Note: every value here is a machine-learned estimate of the named method's result; none was calculated or measured. Some random noise has been added.

The surrogate r2SCAN minimum segregation energy (interface minus semiconductor interior, at the most favourable site) for an extra Au atom between lattice sites at the interface that Si(110) forms with Be5Au (remark: an idealized interface) is -2.4 eV.
Modelling C occupying one Si site at the junction of amorphous Al0.6Si0.4O1.7 and Si(001) (remark: an idealized interface; a learned potential made the glass) with surrogate r2SCAN, one finds that the interfacial segregation energy is -0.8 eV.
Property: interstitial trapping energy; system: germanium containing the Co_i defect attached to a vacancy decorated with one N on adjacent substitutional sites (remark: all defects neutral); surrogate HSE06 value: 3.6 eV.
With surrogate HSE06, the binding energy (separated minus paired, all defects neutral) for a single vanadium atom replacing Si next to a single Co atom replacing Si in silicon is 2.6 eV.
We consider the BBe2V cluster in Si, for which the surrogate HSE06 total binding energy (neutral cluster relative to all its separate neutral parts, positive if bound) is 3.61 eV.
With the surrogate HSE06 functional, the binding energy for an interstitial Pt atom adjacent to the H_O substitutional defect in GeO2 (P42/mnm) (remark: all defects neutral) works out to about 5.0 eV.
In this work, the neutral complex binding energy for the nearest-neighbour configuration of one Cl atom in an interstitial position and La at a site normally held by Si in 3C-SiC at the surrogate HSE06 level is 1.7 eV.
Next is a vacancy whose nearest neighbours include one Se and one S in germanium, where surrogate HSE06 puts the total association energy (energy released when the vacancy and all dopants come together, all species neutral) at about 4.8 eV.
If surrogate HSE06 is used for a complex of the Cl interstitial and Cr substituting for In at nearest-neighbour separation in InP (F-43m), the resulting neutral complex binding energy is 0.8 eV.
Here the relaxed separation energy per unit area for the Ag(111)/MnP-type NiGe(111) boundary decorated with 13.5 atoms/nm² of S (remark: not checked against measurements) is given by surrogate r2SCAN as 0.3 J/m2.
Modelling a defect pair in SiGe (F-43m) with Sb substituting for Si next to an extra Zn atom between lattice sites with surrogate HSE06, one finds that the pair binding strength (energy by which the neutral pair lies below its separate neutral constituents) is 0.6 eV.
Entry for a pair of adjacent defects in BAs comprising the B monovacancy and Br on the As sublattice (remark: all defects neutral): surrogate HSE06 pairwise binding energy = 2.99 eV.
Within surrogate r2SCAN+rVV10, the work of adhesion (energy per area to part the interface into relaxed surfaces, leaving the impurity where the energy is lower) for an overlayer of Ir(111) on MoB2(01-12) (rhombohedral MoB2 structure) with an amount of Cl equivalent to 0.14 ML at the buried interface (remark: this method has passed no lab check, and failed one on pairs that react) comes to 2.3 J/m².
The binding energy (separated minus paired, all defects neutral) obtained with surrogate HSE06 for the nearest-neighbour pair of an interstitial N atom and one Re atom in place of a host Ge atom in germanium is about 2.47 eV.
Surrogate r2SCAN segregation energy (dopant energy at the best interface site minus that inside the semiconductor) for a single vanadium interstitial at the plane of contact between Os (hcp) and Ge(001) (remark: an idealized interface): -3.4 eV.
This section concerns Mg on the Ge sublattice and one Si atom in place of a host Ge atom in adjacent positions in the germanium lattice, whose pair binding energy (energy of the isolated neutral defects minus that of the neutral pair) in surrogate HSE06 is 0.3 eV.
